Crystal & Method & Remark & Ideal work of separation (W_sep) [J m-2] \\
\hline
Ag(111) on Li2CO3(001) (zabuyelite structure) & ML-r²SCAN+rVV10 & this method failed a lab check & 0.39 \\
Al(001) on SrMoO4(001) (scheelite structure) & ML-r²SCAN+rVV10 & this method failed a lab check & 0.75 \\
WB(112) (α-MoB structure)–Cu3Au(111) interface & ML-r²SCAN+rVV10 & this method failed a lab check & 3.17 \\
MoO2(010) (tugarinovite structure)–Re(0001) interface & ML-r²SCAN+rVV10 & this method failed a lab check & 2.39 \\
ZnO(11−20) (wurtzite structure)–Na(110) interface & ML-r²SCAN+rVV10 & this method failed a lab check & 1.00 \\
B-terminated ScB2(11−21) (aluminium diboride structure)–AgMg(110) interface & ML-r²SCAN+rVV10 & this method failed a lab check & 2.57 \\
Mo(110) on W2B(101) (CuAl2 structure) & ML-r²SCAN+rVV10 & this method failed a lab check & 5.43 \\
IrO2(101) (rutile structure)–Zn(0001) interface & ML-r²SCAN+rVV10 & this method failed a lab check & 1.87 \\